{"compound": "ZrO2-terminated barium zirconate (001) (cubic perovskite structure)/titanium nitride (001) interface", "method": "ML-r2SCAN+rVV10 with HSE06 band edges", "n-SBH [eV]": 0.72}
{"compound": "CuInAl", "space_group": "F-43m", "system": "(110) surface", "method": "ML-r2SCAN", "WF [eV]": 4.41}
{"compound": "yttrium iron germanide YFe2Ge2", "space_group": "I4/mmm, no. 139", "system": "(100) surface", "method": "ML-RPBE", "H adsorption energy (RPBE) [eV]": -0.38}
{"compound": "Co2Se2ICl", "space_group": "Pm", "system": "(010) surface", "method": "ML-r2SCAN+rVV10", "surface energy σ [J/m2]": 0.49}
{"compound": "lutetium(III) telluride", "space_group": "R-3m, no. 166", "system": "(10-17) surface", "method": "ML-r2SCAN", "IP [eV]": 5.44}
{"compound": "Fm-3m CoSi2(111) on P-31m InSiTe3(0001)", "method": "ML-r2SCAN+rVV10 with HSE06 band edges", "remark": "this method failed a lab check", "n-SBH [eV]": 0.09}
{"compound": "HgVO2", "space_group": "R-3m", "method": "ML-PBEsol+U", "remark": "without LO-TO splitting", "highest phonon wavenumber at q = 0 (without LO–TO splitting) [1/cm]": 651}
{"compound": "Na2Te4O13", "space_group": "P-1, no. 2", "system": "(100) surface", "method": "ML-r2SCAN", "IP [eV]": 7.19}